Surrogate-model predictions

NbB2(0001) (P6/mmm) covered by YbSi2(10-11) (P6/mmm) by surrogate r2SCAN+rVV10 -> ideal work of separation 3.74 J/m2
LiCoO2(10-14) (R-3m) covered by RuB2(001) (Pmmn) by surrogate r2SCAN+rVV10 (remark: this method failed a lab check: work of separation) -> ideal work of separation 2.44 J/m2
MgGeAs2(100) (I-42d) covered by ZnO(10-10) (P6_3mc) by surrogate r2SCAN+rVV10 -> ideal work of separation 1.34 J/m2
K2HgO2(001) (I4/mmm) covered by ZnTe(100) (F-43m) by surrogate r2SCAN+rVV10 -> ideal work of separation 0.39 J/m2
Re(0001) on HfSi2(111) (C49 structure) by surrogate r2SCAN+rVV10 (remark: this method has passed no lab check, and failed one on pairs that react) -> ideal work of separation 4.23 J/m2
WO3(001) (P4/nmm) covered by LaSn3(100) (Pm-3m) by surrogate r2SCAN+rVV10 (remark: this method failed a lab check: work of separation) -> ideal work of separation 1.35 J/m2
Ti2AlN(0001) (P6_3/mmc) covered by AlB2(0001) (P6/mmm) by surrogate r2SCAN+rVV10 -> ideal work of separation 6.99 J/m2
NbAs2(20-1) (C2/m) covered by TaMoN(001) (P4/nmm) by surrogate r2SCAN+rVV10 -> ideal work of separation 1.58 J/m2